Estimates, from a fitted model

ML-estimated fundamental gap [electron-volts]:
AsTe₀.₀₆S₀.₉₄ = 2.04
FeI₁.₉₇Cl₀.₀₃ = 4.89
Pb0.95Sr0.05S = 0.56
Pbam YCr0.7B4Mo0.3 = 0.16
InAsSe₃ = 1.43
MoTe₀.₁₇Se₁.₈₃ = 1.43
LaMgPO = 2.11
Al₀.₆₄In₀.₁₃Ga₀.₂₀₇B₀.₀₂₃N = 4.17
BaNaVSe₄ = 1.46
Rb₂In₀.₆₁Ga₂.₃₉CuSe₆ = 1.76
Y₆Si₄O₁₇ = 6.90
TlSiS₂ = 2.64
monoclinic Eu₂MoO₆ (C2/c) = 3.20
Br₆Pd₄Se = 1.39
Cs₀.₉₂Rb₀.₀₈YZnSe₃ = 2.51
Rb2Cd3Ag2Te5 = 1.57
Ag₂WSe₄ = 1.64
In₁.₆Rh₀.₄O₃ = 2.24
cubic Cs₂PbI₂Br₄ (Fm3̄m) = 1.84
B₄SiBr₆O = 4.08
Cs₂Zn(SnSe₃)₂ = 2.03
Cd₆Si₇ = 0.70
Ag₃WBrO₄ = 2.65
Ba1.614Hg0.15H2.529I = 2.88